formula; symmetry; theory; splitting between the lowest CB and the next like-spin CB [eV]
Ba₂Ni(PO₄)₂; C2/m; ML-r2SCAN; 0.23
MnGa₄GeO₈; P6₃/mmc; ML-r²SCAN+U; 1.15
Ba₂V₄RuPtO₁₆; P3; ML-r2SCAN; 0.07
CsRbNi₂H₆; I-42m; ML-r2SCAN; 0.24
Cu2GeS3; Cmc21; ML-r2SCAN; 0.33
BiYCr₂O₆; R3; ML-r²SCAN+U; 0.31
SeCr₂TiO₆; R3; ML-r²SCAN+U; 0.09
CaMnAl₂I₆; R3; ML-r²SCAN+U+rVV10; 0.04
MnTi3Sb2(PO4)6; P1; ML-r²SCAN+U; 0.03
Li4MnPdO6; C2; ML-r²SCAN+U; 0.11
BaAg₂CuCl₆; P2₁/c; ML-r2SCAN; 0.00
Fe₈BO₁₂; P2/m; ML-r²SCAN+U; 0.02
Tl₂Y₂CeS₆; C2/m; ML-r²SCAN+rVV10; 0.00
K₂NiP₂S₆; P2₁/c; ML-r²SCAN+rVV10; 0.00
CeMn(AlO3)2; Pnma; ML-r²SCAN+U; 0.00
CsRbMn₂Ru₂O₁₂; Pbca; ML-r2SCAN; 0.00
ZnCoSn₂Rh₃(PO₄)₆; P1; ML-r²SCAN+U; 0.17
Ca₃Cu₂Fe₂O₅Se₂; I4/mmm; ML-r2SCAN; 0.00
BiCrSe₃; P2₁/m; ML-r²SCAN+rVV10; 0.12
KCeGeTe₄; P2₁; ML-r²SCAN+rVV10; 0.02
InDy₂CuO₅; Pnma; ML-r2SCAN; 0.38
Li₂ZrUN₄; I-4m2; ML-r2SCAN; 0.03
Bi₃Mn₂Sb₃O₁₄; R-3m; ML-r²SCAN+U; 0.55
Sr₅Ho₈Mn₄O₂₁; I4/m; ML-r²SCAN+U; 0.27